Machine-learning estimates for real and hypothetical materials (not simulated directly)

According to ML-HSE06, Mo replacing vanadium (Mo(V)) in lutetium orthovanadate (LuVO4) (space group I41/a) (remark: further charges may be stable) has a (+1/0) level relative to the valence band maximum of 3.30 eV.

According to ML-HSE06, S on La's site in La2Ti4O11 (space group P63/m) (remark: further charges may be stable) has an acceptor ionization energy (0/-1) of 3.07 eV.

According to ML-r2SCAN+rVV10, Bi2MgSc (space group R3m) has a modulus of rigidity (G) of 16.3 GPa.

According to ML-r2SCAN+rVV10, In2Fr2As2O (space group C2/m) has an average electron effective mass of 0.188 m_0.

At the ML model of a learned potential level, amorphous strontium germanium yttrium oxynitride (Ge/(Sr+Ge+Y) = 0.34, Y/(Sr+Ge+Y) = 0.19, N/(N+O) = 0.32) shows a density of 4.43 g cm⁻³.

At the ML-r2SCAN level, the Ca8Sb2S5(110) surface (space group Cmc21) shows an IP of 3.57 eV.

At the ML-r2SCAN with hybrid band edges level, a-Sn0.9La0.1O1.95 deposited on GaN (remark: a learned potential made the glass; this method failed a lab check) shows a conduction band discontinuity (barrier for electrons) of -0.99 eV.

According to ML-r2SCAN, SnPtTe (space group P2/m) has a predicted band-gap energy of 0.00 eV.